# Values estimated by a neural network for materials that may not exist

Ba4AgIn2 (I4/mmm, tetragonal); ML-r²SCAN; interband contribution to ε_2 at 0.5 eV 49
Y6Ta15Ge2Ir15Pd9 (P-4m2, tetragonal); ML-r²SCAN; interband contribution to ε_2 at 0.5 eV 62
LaAuGa2Te (Imm2, orthorhombic); ML-r²SCAN; interband contribution to ε_2 at 0.5 eV 35.3
CaNiCu (I4mm, tetragonal); ML-r²SCAN; interband contribution to ε_2 at 0.5 eV 37.0
Mg4RhSi (C2/m); ML-r²SCAN; interband contribution to ε_2 at 0.5 eV 43.0
RhPtSn (P63/mmc); ML-r²SCAN; interband contribution to ε_2 at 0.5 eV 43.1
CaAg3Ge (Cm, monoclinic); ML-r²SCAN; interband contribution to ε_2 at 0.5 eV 39.8
Cd2AuBi (P21/m, monoclinic); ML-r2SCAN+rVV10; interband contribution to ε_2 at 0.5 eV 75